Output of a DFT surrogate (not simulated directly).

At the ML-r²SCAN+U level, tetragonal Sr₃FeO₄F (No. 140) shows a hole effective mass mp* of 6.7 mₑ. According to ML-r2SCAN, triclinic Ba₃Sr₃Cr₂N₈ (No. 1) has a hole effective mass mp* of 5.1 mₑ. At the ML-r2SCAN level, tetragonal CaLa₂Sc₂O₇ (No. 136) shows a hole effective mass mp* of 2.99 mₑ. According to ML-r²SCAN+rVV10, monoclinic LiTlCeS₃ (No. 11) has a hole effective mass mp* of 1.72 mₑ. According to ML-r2SCAN, monoclinic K₂Y₄Cu₄S₉ (No. 12) has a hole effective mass mp* of 1.08 mₑ. According to ML-r²SCAN+rVV10, Rb3PrBi2S6 (C2/m) has a hole effective mass mp* of 1.37 mₑ. According to ML-r²SCAN+U, monoclinic Ca₅Ni₅Sn₂O₁₂ (No. 12) has a hole effective mass mp* of 1.87 mₑ. At the ML-r2SCAN level, monoclinic Ra₂Nb₂TeO₁₀ (No. 8) shows a hole effective mass mp* of 4.7 mₑ. According to ML-r2SCAN, triclinic Ba₈Zr₃Sb₄O₂₄ (No. 2) has a hole effective mass mp* of 4.3 mₑ. According to ML-r²SCAN+rVV10, hexagonal CsScPo₂ (No. 194) has a hole effective mass mp* of 0.44 mₑ. According to ML-r²SCAN+U, ScMnAlO5 (Pbam) has a hole effective mass mp* of 3.5 mₑ. According to ML-r²SCAN+rVV10, triclinic Bi₂AlO₅ (No. 1) has a hole effective mass mp* of 2.70 mₑ. At the ML-r²SCAN+U+rVV10 level, orthorhombic Ca₂MnI₆ (No. 58) shows a hole effective mass mp* of 2.73 mₑ. According to ML-r2SCAN, monoclinic Rb₆Zr₂O₇ (No. 14) has a hole effective mass mp* of 14.9 mₑ. According to ML-r²SCAN+U, trigonal CoSnTeO₆ (No. 163) has a hole effective mass mp* of 8.0 mₑ. At the ML-r²SCAN+rVV10 level, orthorhombic KAgPbCl₄ (No. 74) shows a hole effective mass mp* of 2.86 mₑ. At the ML-r2SCAN level, triclinic Cs₂Th(SbO₄)₂ (No. 1) shows a hole effective mass mp* of 10.8 mₑ. At the ML-r²SCAN+rVV10 level, tetragonal Ra₂IBrF₂ (No. 99) shows a hole effective mass mp* of 2.18 mₑ. At the ML-r²SCAN+rVV10 level, orthorhombic UO₂(CO₃)₂·6H₂O (No. 36) shows a hole effective mass mp* of 18.6 mₑ. According to ML-r²SCAN+U, tetragonal CoV₂O₆ (No. 136) has a hole effective mass mp* of 3.20 mₑ. According to ML-r2SCAN, monoclinic TiO(SeO₃) (No. 15) has a hole effective mass mp* of 2.02 mₑ. According to ML-r²SCAN+rVV10, rhombohedral CrSeI (No. 155) has a hole effective mass mp* of 1.17 mₑ. According to ML-r²SCAN+rVV10, NaGeVO5 (P21/c) has a hole effective mass mp* of 4.4 mₑ. According to ML-r²SCAN, averaged at 300 K, over all directions, tetragonal TbLiO₂ (No. 109) has a ⟨mh*⟩ of 1.53 mₑ. According to ML-r2SCAN, monoclinic La₄In₄O₁₀NF (No. 6) has a hole effective mass mp* of 1.52 mₑ. According to ML-r2SCAN, orthorhombic AgCuHfSe₃ (No. 63) has a hole effective mass mp* of 0.48 mₑ. At the ML-r²SCAN+U level, rhombohedral Sr₄CaRe₂O₁₂ (No. 166) shows a hole effective mass mp* of 3.5 mₑ. According to ML-r²SCAN+U, monoclinic TaZn₂CdSiMo₃O₁₃ (No. 3) has a hole effective mass mp* of 8.5 mₑ. At the ML-r2SCAN level, orthorhombic BaAl₂O₄ (No. 19) shows a hole effective mass mp* of 7.0 mₑ. According to ML-r2SCAN, hexagonal Ba₂Sr₄CaSn₄O₁₄ (No. 194) has a hole effective mass mp* of 1.68 mₑ. According to ML-r²SCAN+rVV10, monoclinic KAgZn₂S₂ (No. 12) has a hole effective mass mp* of 0.53 mₑ. At the ML-r²SCAN+U level, triclinic SrSeO₃ (No. 1) shows a hole effective mass mp* of 4.7 mₑ.